Learned estimates of DFT results for materials that may not exist (not calculations)

Ba$_2$CoN$_2$ (I4/mmm) was studied in ML-r2SCAN and HSE06, where its birefringence magnitude equals 0.257.

Within ML-DFT (r2SCAN), AcAgSe$_2$ (P2$_1$/c) is found to have a predicted E$_g$ (direct) of 1.50 eV.

MnP$_4$S$_7$ (C2/m) was studied in ML-r2SCAN+rVV10, where its rate of change of the band gap with pressure equals -55 meV/GPa.

Within ML-r2SCAN+rVV10, Ca$_2$I$_3$Sn (P3m1) is found to have a S-wave velocity V$_S$ of 1.47 km s⁻¹.

Within ML-r2SCAN+SOC, F$_9$Pb$_2$SrTl$_3$ (P$\bar{3}$m1) is found to have a VB spin-splitting coefficient α of 0.0000 eV Å.

Cd$_3$O$_4$Zn (Pmn2$_1$) was studied in ML-DFT (r2SCAN), where its energy separation ΔE to the next valence band equals 0.000 eV.

Within ML-DFT (r2SCAN), Al$_2$SnZr (Pmma) is found to have a L* of 81.5.

As$_4$H$_{10}$O$_2$Sb$_{10}$ (P$\bar{1}$) was studied in ML-r2SCAN+rVV10 shifted to the HSE06 gap, where its Abbe number equals 6.4.

Within ML-DFT (r2SCAN), Fe6Sb5Al (Cmmm) is found to have an elastic constant C$_{33}$ of 144 GPa.

EuZnPPt2S8 (P-1) was studied in ML-DFT (r2SCAN), where its m$_e$* along c equals 3.1 mₑ.

Ba4Y3Sc3GaAg (Fm-3m) was studied in ML-DFT (r2SCAN), where its imaginary part of the interband dielectric function at 2 eV equals 13.8.

Within ML-r2SCAN+rVV10 with HSE06 band edges, a N dopant on a P site ($\mathrm{N_{P}}$) in AgP$_{15}$ (P$\bar{1}$) (Δμ at the growth limit of lowest defect ΔH$_f$) (remark: further charges may be stable) is found to have a defect formation energy ΔH$_D$,q (q = 0, E$_F$ = E$_V$) of 1.28 eV.

AsBeCaMnP (P2$_1$/m) was studied in ML-r2SCAN+rVV10 and r2SCAN, where its stabilisation energy of the electron polaron equals 23 meV.

Sc3V3FeC6S (P63mc) was studied in ML-DFT (r2SCAN), where its Debye temp. equals 750 K.

Within ML-DFT (r2SCAN), AuIr$_3$V$_2$ (Cmmm) is found to have an average interband contribution to Im(ε) in the 800–2500 nm range of 54.8.

Zn2CoV2O8 (Cmce) was studied in ML-hybrid DFT (HSE06), where its energy of the lowest non-ferromagnetic order relative to the ferromagnetic state equals -1 meV per magnetic atom.